# ML estimates

[ML-r2SCAN + spin-orbit coupling] K₂Ti₇Sn₂S₁₄O₁₀ in C2/m, No. 12: r2SCAN band gap with spin-orbit coupling = 1.0 eV
[ML-r2SCAN + spin-orbit coupling] Sr₂NbO(PO₄)₂F in P2₁, No. 4: r2SCAN band gap with spin-orbit coupling = 3.8 eV
[ML-r2SCAN + spin-orbit coupling] Cs₂Sc₆GeCO₁₄ in R3̄, No. 148: r2SCAN band gap with spin-orbit coupling = 4.5 eV
[ML-r2SCAN + spin-orbit coupling] YMgScSe₄ in Imma, No. 74: r2SCAN band gap with spin-orbit coupling = 1.5 eV